ML-r2SCAN gives BaRh<sub>4</sub>Sb<sub>12</sub> (space group Im-3, #204) an orientation-averaged linear expansion coefficient α(300 K) of 10 ppm/°C.